- KNbO3/Ba0.5Pb0.5SnO3 heterojunction (substrate: SrTiO3(001)): an ML model of a dielectric-dependent hybrid + SOC (remark: this method failed a lab check) valence band discontinuity ΔE_v (positive if higher in the first layer) -0.28 eV
- Mg32PtV7O40 (space group P2/m): ML-r2SCAN+U average electron effective mass 6.9 m_e
- cubic lithium copper zirconium telluride LiCu3ZrTe4 (space group P-43m): ML-r2SCAN meta-GGA high-frequency dielectric constant ε_∞ (r2SCAN) 7.70
- Os contact to β-Ga2O3(001): ML-r2SCAN with HSE06 band edges (remark: this method failed a lab check) n-type barrier height 1.08 eV
- monoclinic indium rhodium nitride In5Rh38N5 (space group Cm): ML-r2SCAN meta-GGA bulk modulus 250 GPa
- tetragonal Bi6CsN5S2 (space group I-42m), (001) surface plane: ML-r2SCAN+rVV10 ionization potential 3.07 eV
- hexagonal neodymium copper tin sulfide Nd3CuSnS7 (space group P63): ML-r2SCAN meta-GGA (remark: without LO-TO splitting) highest phonon wavenumber at q = 0 (without LO–TO splitting) 388 cm^-1
- trigonal GeO6SrW (space group P312): ML-r2SCAN meta-GGA bulk modulus 110 GPa
- Sc4TeS4 (space group I4/m): ML-r2SCAN meta-GGA bulk modulus 73 GPa
- Hf2Ge(101)/Rb2HgO2(001): ML-r2SCAN+rVV10 (remark: this method failed a lab check) interfacial work of separation 2.06 J m-2
- orthorhombic titanium niobium molybdenum carbide TiNb2MoC4 (space group Cmmm): ML-DFT (PBEsol) intrinsic resistivity at 300 K 30.3 μΩ·cm
- amorphous Si43Ag31Zn26 oxide: ML-r2SCAN+rVV10 (remark: a learned potential made the glass) ρ 4.47 g/cm^3
- orthorhombic GaGd3OS5 (space group Pnma), (013) surface plane, from the bulk band edges: ML-HSE06 hybrid DFT ionization potential 6.50 eV
- Au2Bi on c-BN(001): ML-r2SCAN meta-GGA specific interfacial energy 4.80 J m-2
- trigonal N2STi2 (space group P-3m1): ML-r2SCAN meta-GGA ε(0) 66
- RuAl(110)–HfGeO4(001) interface: ML-r2SCAN+rVV10 with HSE06 band edges n-type barrier height 2.03 eV
- rhombohedral cadmium gallium telluride CdGaTe2 (space group R3m): ML-r2SCAN+rVV10 (remark: without LO-TO splitting) highest phonon wavenumber at q = 0 (without LO–TO splitting) 209 cm^-1
- In0.6875Ga0.3125As0.25P0.75/Al0.375Ga0.625As heterojunction (substrate: GaAs(001)): ML-HSE06 + SOC (remark: this method failed a lab check) conduction band discontinuity ΔE_c (positive if higher in the second layer) 0.47 eV
- monoclinic Ta-Cu-Ga compound Ta2CuGa2 (space group C2/m): ML-r2SCAN meta-GGA enthalpy of formation -0.22 eV/atom
- Sr0.5Pb0.5TiO3/YInO3 heterojunction (substrate: LaAl0.75Lu0.25O3(001)): an ML model of a dielectric-dependent hybrid + SOC (remark: this method failed a lab check) valence band discontinuity ΔE_v (positive if higher in the first layer) 0.99 eV
- cubic magnesium peroxide: ML-r2SCAN, without spin-orbit coupling, over all directions average electron effective mass 3.5 m_e
- amorphous As23Ge18Te59: ML-HSE06 hybrid DFT (remark: a learned potential made the glass) predicted E_g (without band tails) 1.34 eV
- orthorhombic CaGe2O6Sr (space group Cmcm), (112) surface plane: ML-r2SCAN meta-GGA surface energy per unit area 1.05 J m-2
- orthorhombic NNbO2Ti2 (space group Immm), (130) surface plane: ML-r2SCAN meta-GGA surface energy per unit area 1.51 J m-2